Predictions of a model fitted to DFT (not simulated directly):

We ran ML-r2SCAN+rVV10 on amorphous TiO<sub>2</sub>-TeO<sub>2</sub> (molar ratio 64:36) (remark: a learned potential made the glass) and found that its elastic modulus is 77 GPa. When C<sub>20</sub>Fe<sub>80</sub> glass (density 2.384 g/cm³) is calculated with ML-r2SCAN+rVV10 (remark: a learned potential made the glass), the elastic modulus is 218 GPa. When amorphous TiO<sub>2</sub>-Sc<sub>2</sub>O<sub>3</sub>-Al<sub>2</sub>O<sub>3</sub> (molar ratio 79.5:12:8.4) is calculated with ML-r2SCAN+rVV10 (remark: a learned potential made the glass), the elastic modulus is 131 GPa. When amorphous Al<sub>2</sub>O<sub>3</sub>-HfO<sub>2</sub>-SiO<sub>2</sub> (molar ratio 48.1:44.4:7.4) is calculated with ML-r2SCAN+rVV10 (remark: a learned potential made the glass), the elastic modulus is 151 GPa. When amorphous Hf68Y16Ti9N7 oxide is calculated with ML-r2SCAN+rVV10 (remark: a learned potential made the glass), the elastic modulus is 140 GPa. We ran ML-r2SCAN+rVV10 on amorphous BaO-ZrO<sub>2</sub>-Bi<sub>2</sub>O<sub>3</sub>-SiO<sub>2</sub> (molar ratio 72.5:18.7:3.6:5.2) (remark: a learned potential made the glass) and found that its elastic modulus is 46.1 GPa. When amorphous Si47Mo29Zr24 oxide is calculated with ML-r2SCAN+rVV10 (remark: a learned potential made the glass), the elastic modulus is 59 GPa. We ran ML-r2SCAN+rVV10 on amorphous La<sub>2</sub>O<sub>3</sub>-ZrO<sub>2</sub>-Al<sub>2</sub>O<sub>3</sub> (molar ratio 42.5:42.5:15) (remark: a learned potential made the glass) and found that its elastic modulus is 98 GPa. We ran ML-r2SCAN+rVV10 on amorphous Si46Te23Sr22Co9 oxide (remark: a learned potential made the glass) and found that its elastic modulus is 55 GPa. When amorphous Y54Si46 oxynitride with 25% N is calculated with ML-r2SCAN+rVV10 (remark: a learned potential made the glass), the elastic modulus is 113 GPa. When amorphous TiO<sub>2</sub>-Ta<sub>2</sub>O<sub>5</sub> (molar ratio 79.5:20.5) is calculated with ML-r2SCAN+rVV10 (remark: a learned potential made the glass), the elastic modulus is 108 GPa. We ran ML-r2SCAN+rVV10 on amorphous Zr<sub>0.63</sub>Ti<sub>0.37</sub>O<sub>0.96</sub>N<sub>0.69</sub> (remark: a learned potential made the glass) and found that its elastic modulus is 153 GPa. When amorphous In<sub>2</sub>O<sub>3</sub>-SnO<sub>2</sub>-GeO<sub>2</sub>-WO<sub>3</sub> (molar ratio 22:36.6:30.5:11) is calculated with ML-r2SCAN+rVV10 (remark: a learned potential made the glass), the elastic modulus is 96 GPa. We ran ML-DFT (r2SCAN) on Fe<sub>83</sub>Al<sub>11</sub>B<sub>6</sub> glass (remark: a learned potential made the glass; the modulus is about 15% above a fully relaxed glass's) and found that its elastic modulus is 144 GPa. When Fe<sub>34</sub>Ti<sub>31</sub>B<sub>25</sub>Ga<sub>10</sub> glass is calculated with ML-DFT (r2SCAN) (remark: a learned potential made the glass; the modulus is about 15% above a fully relaxed glass's), the elastic modulus is 159 GPa. When amorphous La83Si17 oxide is calculated with ML-r2SCAN+rVV10 (remark: a learned potential made the glass), the elastic modulus is 78 GPa. We ran ML-r2SCAN+rVV10 on amorphous Te<sub>41</sub>Se<sub>33</sub>Ge<sub>26</sub> (remark: a learned potential made the glass) and found that its elastic modulus is 17.5 GPa. We ran ML-r2SCAN+rVV10 on amorphous Zr<sub>0.83</sub>Sr<sub>0.09</sub>La<sub>0.08</sub>O<sub>1.45</sub>N<sub>0.28</sub> (remark: a learned potential made the glass) and found that its elastic modulus is 124 GPa. We ran ML-r2SCAN+rVV10 on amorphous Ge57Te35Se8 (remark: a learned potential made the glass) and found that its elastic modulus is 35.7 GPa. We ran ML-r2SCAN+rVV10 on amorphous Se<sub>43</sub>Ge<sub>29</sub>As<sub>28</sub> (remark: a learned potential made the glass) and found that its elastic modulus is 24.5 GPa. When amorphous Al38Hf34Zr28 oxynitride with 5% N is calculated with ML-r2SCAN+rVV10 (remark: a learned potential made the glass), the elastic modulus is 150 GPa. When amorphous P20As32Se48 is calculated with ML-r2SCAN+rVV10 (remark: a learned potential made the glass), the elastic modulus is 17.2 GPa. When amorphous C<sub>50</sub>Ge<sub>50</sub> (density 2.310 g/cm³) is calculated with ML-r2SCAN+rVV10 (remark: a learned potential made the glass), the elastic modulus is 167 GPa. We ran ML-r2SCAN+rVV10 on amorphous In<sub>2</sub>O<sub>3</sub>-SnO<sub>2</sub> (27.6 mol% SnO<sub>2</sub>, balance In<sub>2</sub>O<sub>3</sub>) (remark: a learned potential made the glass) and found that its elastic modulus is 112 GPa. We ran ML-r2SCAN+rVV10 on Ag<sub>36</sub>Bi<sub>35</sub>Sn<sub>29</sub> glass (remark: a learned potential made the glass) and found that its elastic modulus is 38.0 GPa. We ran ML-r2SCAN+rVV10 on amorphous Al63Zr23Ti14 oxide (remark: a learned potential made the glass) and found that its elastic modulus is 148 GPa. We ran ML-r2SCAN+rVV10 on amorphous SiO<sub>2</sub>-Li<sub>2</sub>O (molar ratio 73.4:26.6) (remark: a learned potential made the glass) and found that its elastic modulus is 68 GPa. We ran ML-r2SCAN+rVV10 on amorphous SnO<sub>2</sub>-SiO<sub>2</sub>-ZnO-Ga<sub>2</sub>O<sub>3</sub> (molar ratio 56.1:23.3:14.8:5.8) (remark: a learned potential made the glass) and found that its elastic modulus is 105 GPa. When amorphous Al<sub>2</sub>O<sub>3</sub>-SiO<sub>2</sub>-TiO<sub>2</sub>-P<sub>2</sub>O<sub>5</sub> (molar ratio 37.1:37.8:22.4:2.8) is calculated with ML-r2SCAN+rVV10 (remark: a learned potential made the glass), the elastic modulus is 107 GPa. We ran ML-DFT (r2SCAN) on amorphous Fe75P16Co9 (remark: a learned potential made the glass; the modulus is about 15% above a fully relaxed glass's) and found that its elastic modulus is 149 GPa. When amorphous Fe74P26 is calculated with ML-DFT (r2SCAN) (remark: a learned potential made the glass; the modulus is about 15% above a fully relaxed glass's), the elastic modulus is 152 GPa. We ran ML-r2SCAN+rVV10 on amorphous ZrO<sub>2</sub>-SiO<sub>2</sub>-La<sub>2</sub>O<sub>3</sub> (molar ratio 86:10.4:3.6) (remark: a learned potential made the glass) and found that its elastic modulus is 127 GPa.